# Surrogate-model predictions for materials that may not exist (not first-principles results)

formula	symmetry	functional	mean atomic volume [A^3/atom]
HfCrSn2	Cmmm	ML-r2SCAN	21.1
Ni₂ZrSe₄	C2/m	ML-r2SCAN+rVV10	19.4